# ML estimates for real and hypothetical materials

Calculations on Sn14La7CaGe2 [P2_12_12_1] with ML-r2SCAN yield a reflectance (550 nm) of 56 %.
With ML-r2SCAN, we obtain for Zn2Nb3 [P4/mbm] a reflectance (550 nm) of 52 %.
With ML-r2SCAN, we obtain for HfSiGe8P [I4/mmm] a reflectance (550 nm) of 60 %.
Calculations on GaIr2Sc [P4/mmm] with ML-r2SCAN yield a reflectance (550 nm) of 52 %.
With ML-r2SCAN, we obtain for Sr3Pd4Bi4 [Immm] a reflectance (550 nm) of 39 %.
Calculations on In5Ni5VTi4 [R3m] with ML-r2SCAN yield a reflectance (550 nm) of 51 %.
With ML-r2SCAN, we obtain for Y2Pt3Si [R-3m] a reflectance (550 nm) of 53 %.
With ML-r2SCAN, we obtain for ReZrTa6 [I4/mmm] a reflectance (550 nm) of 49 %.